According to ML-r2SCAN, Ba4Al6MoO16 (I-4m2) has a compression modulus of 86 GPa.